Estimates, from a fitted model

Columns: ML-estimated electron effective mass m_e* [m0]; ML-estimated band gap [eV]; ML-estimated average volume per atom [Å³]; ML-estimated static dielectric constant
Al3AsP2: 0.356, 2.22, 21.2, 10
Ca₃Al₂In₂P₆: 0.466, 1.65, 22.4, 16
Mn₁.₁₅Fe₁.₇Hf₀.₁₄₇C₀.₀₀₃O₄: 2.60, 1.67, 11.03, 18
SbTeBr: 0.266, 1.35, 31.8, 51
SbTeCl: 0.286, 1.37, 30.3, 49
Ba₄SbAsO: 0.239, 0.93, 34.0, 28
Sc0.476Cd1.15In1.224Sn0.15O4: 0.248, 3.27, 13.06, 14
BaSnAs₂: 0.133, 0.67, 30.8, 18
Zn2SiSe4: 0.231, 2.96, 23.4, 9
GaInNiO₄: 0.274, 2.94, 11.22, 10
Sn₀.₃₅Pb₀.₆₅Se: 0.051, 0.08, 28.2, 300
Yb₂ZnO₄: 17.1, 4.33, 13.03, 15
SbI (C2/m): 0.219, 0.91, 37.5, 23
TlPb₅S₈: 0.336, 1.21, 25.9, 58
cubic Cd₁.₄₅Y₁.₀₈Sr₀.₀₂Sn₀.₄₅O₄ (Fd3̄m, No. 227): 0.342, 3.54, 13.57, 16
Rb₅SnP₃: 0.274, 1.10, 35.0, 10
Ge0.99Sn0.01S: 0.359, 1.58, 20.7, 21
Cd2HgSe3: 0.064, 0.88, 28.2, 13
CsLuSe₂O₆: 1.42, 5.01, 17.98, 8
Zn₃S₂Se: 0.189, 3.16, 20.7, 9
B₀.₇₅Al₀.₂₅N: 0.72, 6.07, 7.55, 8
Li₂P₃H₇O₉: 3.55, 8.41, 10.68, 4.5
Te0.95Re0.05Cl4: 4.29, 2.23, 29.9, 7.9
Na₂MnS₂: 1.28, 2.65, 21.8, 9
CdIn₆Te₁₀: 0.129, 1.04, 34.8, 13
cubic InGaP₁.₉₅C₀.₀₅ (F4̄3m, No. 216): 0.103, 1.79, 22.4, 12
NaLu₄AgTe₇: 0.55, 1.17, 30.3, 15
Cr₄CdS₇: 0.58, 1.32, 18.40, 11